Estimates for ideal, clean interfaces

PtCoO₂(0001) (R-3m) deposited on NbSi₂(0001) (P6₂22) by ML-r²SCAN+rVV10 → work of separation per unit area 6.35 J/m2
Fd-3m C(100) on I-42d SiO2(110) by ML-r²SCAN+rVV10 → work of separation per unit area 3.22 J/m2
Hf(0001) (P6₃/mmc) deposited on Sr₃P₂O₈(01-12) (R-3m) by ML-r²SCAN+rVV10 (remark: this method failed a lab check: work of separation) → work of separation per unit area 1.51 J/m2
Bi₂Al₄O₉(010) (Pbam) deposited on GaAs(110) (F-43m) by ML-r²SCAN+rVV10 → work of separation per unit area 0.5 J/m2
Pm-3m Ti3AlC(100) on Pm-3m SrTl(100) by ML-r²SCAN+rVV10 → work of separation per unit area 2.23 J/m2
Fm-3m Ir(110) on Pnma CaTiO3(001) by ML-r²SCAN+rVV10 (remark: this method failed a lab check: work of separation) → work of separation per unit area 1.87 J/m2
VB₂(10-11) (P6/mmm) deposited on ScTe(10-13) (P6₃/mmc) by ML-r²SCAN+rVV10 → work of separation per unit area 2.26 J/m2
LiI(110) (Fm-3m) deposited on CdSe(100) (F-43m) by ML-r²SCAN+rVV10 → work of separation per unit area 0.33 J/m2